Machine-learning estimates, not calculations

Crystal, Method, Remark, Ideal work of separation [J/m^2]
CaF2-type NiSi2(110)/rhombohedral AgScO2(11-20) interface, estimated r2SCAN+rVV10, this method failed a lab check: work of separation, 1.15
monoclinic La2Si2O7(001)/zircon-type YVO4(110) interface, estimated r2SCAN+rVV10, -, 0.99
orthorhombic FeB(001)/hexagonal SrAg5(10-10) interface, estimated r2SCAN+rVV10, -, 2.07
tetragonal TiH2(101)/orthorhombic VB(111) interface, estimated r2SCAN+rVV10, -, 3.18